Machine-learning estimates, not calculations

crystal; method; remark; work of separation [J/m²]
Ir(111) [Fm-3m] on top of YSi2(10-11) [P6/mmm]; surrogate r2SCAN+rVV10; -; 4
MgAl2C2(0001) [P-3m1] on top of Cu2CdGeSe4(001) [I-42m]; surrogate r2SCAN+rVV10; -; 0.92
ScPt(110) [Pm-3m] on top of RbLuS2(0001) [R-3m]; surrogate r2SCAN+rVV10; this method failed a lab check: work of separation; 0.29
Fm-3m Al(110) on Pm-3m YB6(111); surrogate r2SCAN+rVV10; -; 1.31
Li(110) [Im-3m] on top of C(100) [Fd-3m]; surrogate r2SCAN+rVV10; this method failed a lab check: work of separation; 2.79
V(110) in contact with Nb2C(01−11); surrogate r2SCAN+rVV10; this method has passed no lab check, and failed one on pairs that react; 4.67
YIr2(110) [Fd-3m] on top of DyH2(110) [Fm-3m]; surrogate r2SCAN+rVV10; -; 3.05
P63mc ZnS(10-10) [4H polytype] on R-3m TlBiS2(01-12); surrogate r2SCAN+rVV10; -; 0.61
LiGa(111) [Fd-3m] on top of Rb2PbCl6(111) [Fm-3m]; surrogate r2SCAN+rVV10; this method failed a lab check: work of separation; 2.01
Os(0001) in contact with CaTiO3(001); surrogate r2SCAN+rVV10; this method failed a lab check: a work of adhesion's change between two substrates; 1.51
Fm-3m TiC(100) on I-42d MgSiAs2(101); surrogate r2SCAN+rVV10; this method failed a lab check: work of separation; 0.98
Pd4Se(110) [P-42_1c] on top of Co2Si(101) [Pnma]; surrogate r2SCAN+rVV10; -; 4.07
Cu(100) [Fm-3m] on top of SrHfO3(010) [Pnma]; surrogate r2SCAN+rVV10; this method failed a lab check: work of separation; 1.36
W(110) [Im-3m] on top of Nb5Ge3(211) [I4/mcm]; surrogate r2SCAN+rVV10; -; 4.62
VN(100) [Fm-3m] on top of RuAl(110) [Pm-3m]; surrogate r2SCAN+rVV10; -; 2.89
PdAs2(100) [Pa-3] on top of Pt2Si(112) [I4/mmm]; surrogate r2SCAN+rVV10; -; 1.94
Cu2GeTe3(121) [Imm2] on top of Al(111) [Fm-3m]; surrogate r2SCAN+rVV10; -; 1.02
TaNi2(001) [I4/mmm] on top of MgB2(10-11) [P6/mmm]; surrogate r2SCAN+rVV10; -; 3.77
ZrTe(11-20) [P-6m2] on top of Cu(100) [Fm-3m]; surrogate r2SCAN+rVV10; -; 2.06
Rb2S(110) [Fm-3m] on top of AlAs(110) [F-43m]; surrogate r2SCAN+rVV10; -; 0.86
Ho(0001) [P6_3/mmc] on top of Pd2Si(10-10) [P-62m]; surrogate r2SCAN+rVV10; -; 3.86
Ni3C(11-23) [R-3c] on top of ZrW2(100) [Fd-3m]; surrogate r2SCAN+rVV10; -; 5.01
Ag2F(10-10) [P-3m1] on top of Au(111) [Fm-3m]; surrogate r2SCAN+rVV10; -; 1.43
ZrNi3(0001) [P6_3/mmc] on top of TaSb2(001) [C2/m]; surrogate r2SCAN+rVV10; -; 3.42
Au(111) [Fm-3m] on top of CdSe(11-20) [P6_3mc]; surrogate r2SCAN+rVV10; this method failed a lab check: work of separation; 0.79
KMgF3(100) [Pm-3m] on top of Na3OCl(100) [Pm-3m]; surrogate r2SCAN+rVV10; -; 1.04
Nb3Pt(111) [Pm-3n] on top of ZnS(10-10) [P6_3mc]; surrogate r2SCAN+rVV10; this method failed a lab check: work of separation; 2.47
AlB2(10-12) [P6/mmm] on top of Ba3P4(110) [Fdd2]; surrogate r2SCAN+rVV10; this method failed a lab check: work of separation; 1.32
TaB2(10-11) [P6/mmm] on top of Ni(100) [Fm-3m]; surrogate r2SCAN+rVV10; -; 4.11
LaCuO3(01-12) [R-3c] on top of MnPt(001) [P4/mmm]; surrogate r2SCAN+rVV10; -; 5.68
Ni3C(01-12) [R-3c] on top of V3B4(001) [Immm]; surrogate r2SCAN+rVV10; -; 5.05
MnAs(10-10) [P6_3/mmc] on top of Cs2HgO2(001) [I4/mmm]; surrogate r2SCAN+rVV10; this method failed a lab check: work of separation; 0.29